Machine-learning estimates, not calculations

| Crystal | Symmetry | Case | Theory | Result |
|---|---|---|---|---|
| wurtzite GaN | P63mc | nearest-neighbour pair of the Fe_i defect and C at a site normally held by Ga | ML-predicted HSE06 | complex binding energy with E_F at the valence band's top 0.53 eV |
| InGaZnO4 | P2/m | Si occupying one In site immediately neighbouring one Mg atom in place of a host In atom, an ordered alloy | estimated HSE06 | fixed-charge binding energy (q = +1) 0.32 eV |
| bixbyite In2O3 | Ia-3 | 1NN complex of a single Sn atom replacing In with As occupying one O site | estimated HSE06 | binding energy when E_F lies at mid-gap -0.75 eV |
| diamond cubic Si | - | Pt_Si substitutional defect as a nearest neighbour of interstitial Co | surrogate HSE06 | binding energy for all-neutral constituents 1.24 eV |
| α-Al2O3 | R-3c | complex of substitutional I on the O sublattice and Sc in place of one Al atom | ML-estimated HSE06 | binding energy (positive if they attract) (I_O(+3) + Sc_Al(+1) → I_O–Sc_Al(+4)) 0.71 eV |
| orthorhombic Si2N2O | - | Sc_Si substitutional defect next to Sc substituting for Si | surrogate HSE06 | stabilization energy of the pair in Sc_Si(0) + Sc_Si(0) → Sc_Si–Sc_Si(0) 0.56 eV |
| 4H-SiC | - | Ti on the C sublattice with the C-on-Si substitution as its nearest neighbour | ML-predicted HSE06 | binding energy (positive if they attract) (C_Si(0) + Ti_C(-1) → C_Si–Ti_C(-1)) 2.11 eV |
| monoclinic ZrO2 | - | N on O's site next to interstitial Cr | ML-estimated HSE06 | pair binding energy at total charge +7 -1.51 eV |
| diamond | - | complex of Ga substituting for C and a missing C atom | ML-HSE06 | binding energy of the complex formed via Ga_C(-1) + v_C(0) → Ga_C–v_C(-1) 7.09 eV |
| HfZrO4 | Pc | Ag on Zr's site next to C on Zr's site, an ordered alloy | ML-HSE06 | binding energy in the neutral charge state 1.44 eV |
| molybdenite (MoS2) | P63/mmc | Nb_Mo substitutional defect with a single Mg atom replacing Mo as its nearest neighbour | surrogate HSE06 | binding energy (positive if they attract) (Mg_Mo(-2) + Nb_Mo(-1) → Mg_Mo–Nb_Mo(-3)) -0.93 eV |
| tetragonal SrTiO3 | - | C on O's site next to Sr on Ti's site | ML-predicted HSE06 | energy gain upon C_O(0) + Sr_Ti(-2) → C_O–Sr_Ti(-2) 0.32 eV |